Within ML-r2SCAN, lanthanum dihydride in contact with F-terminated diamond(001) is found to have an interface energy of -3.36 J/m². Ti4VPd3 in P4/mmm was studied in ML-r2SCAN, where its shear modulus equals 41.1 GPa. bismuth vanadate in No. 64 was studied in ML-r2SCANh, where its static permittivity equals 41.2. barium molybdate in No. 88 was studied in ML-r2SCAN, where its static permittivity equals 9.5. amorphous Mg43Si33Al14Ti10 oxide was studied in an ML model of a learned potential, where its density equals 2.79 g/cm³. CdZn2F6 in No. 4 (for T = 300 K) was studied in ML-r2SCAN, where its isotopically pure lattice thermal conductivity equals 2.40 W/(m K). Ge45Se34Si21 glass was studied in ML-r2SCAN+rVV10 (remark: a learned potential made the glass), where its formation energy equals -0.04 eV/atom. A Pa antisite on the Te site in ordered Cs0.5Rb0.5PaTe3 in No. 225 was studied in ML-HSE06 (remark: further charges may be stable), where its transition level above valence band (0/-1) equals 0.77 eV. the InxGa1−xAs (x = 0.0625)/indium arsenide heterojunction, (001) orientation, at the in-plane lattice constant of In0.3125Ga0.6875As0.9375P0.0625 was studied in ML-HSE06+SOC (remark: this method failed a lab check), where its electron barrier from the first layer into the second equals -0.41 eV. Y4Fe7Sn in P-3m1 was studied in ML-r2SCAN, where its bulk modulus equals 89 GPa. Ba2Lu4Nb3Cu3S14 in No. 194 was studied in ML-r2SCAN, where its hole mass equals 1.15 m_e. Y5Al3In2B10Se30 in Cmm2 (temperature: 300) was studied in ML-r2SCAN, where its mean lattice thermal conductivity with one isotope of each element at 300 K by the Boltzmann equation in r2SCAN equals 1.07 W/(m K). tin(100)/beryllium aluminate (101) was studied in ML-r2SCAN+rVV10 with HSE06 band edges, where its electron barrier equals 4.57 eV. Tl(0001) on MoN-ended MoN(11−20) (δ-MoN structure) was studied in ML-r2SCAN+rVV10 (remark: this method failed a lab check), where its work of separation equals 1.62 J/m². A neutral N vacancy defect in Eu2SiN3 in No. 64 (at the N-rich extreme) was studied in ML-r2SCAN, where its defect formation energy equals 2.84 eV. Within ML-r2SCAN, V4O9 in No. 12 is found to have a bulk modulus of 99 GPa. CaCl2O4 in bilayer form was studied in ML-r2SCAN+rVV10 (remark: this method failed a lab check), where its work of separation equals 0.309 J/m². Within ML-r2SCAN with HSE06 band edges, a substitutional Cl impurity at the S site in Cu2ZnSiTe2S2 in No. 5 (in the growth environment that most promotes this defect) (remark: further charges may be stable) is found to have a formation energy with Fermi level in mid gap of 1.31 eV. The (10-11) surface of Bi2S3 in R-3m was studied in ML-r2SCAN+rVV10, where its ionization potential equals 5.79 eV. Nd2NiB10 in Pbam was studied in ML-r2SCAN, where its bulk modulus equals 189 GPa. Within ML-r2SCAN, CaY2Se3 in No. 164 (remark: without LO-TO splitting) is found to have a top optical phonon of 247 cm⁻¹. Within an ML model of a dielectric-dependent hybrid+SOC, FrTa0.75Nb0.25O3/AgSbO3 on SrTiO3(001) (remark: this method failed a lab check) is found to have a hole barrier from the first layer into the second of -0.63 eV. YCd3Fe12 in No. 107 was studied in ML-r2SCAN, where its bulk modulus equals 111 GPa. Al51N39O10 glass (2.595 g/cm3) was studied in ML-r2SCAN+rVV10 (remark: a learned potential made the glass), where its formation energy equals -1.82 eV/atom.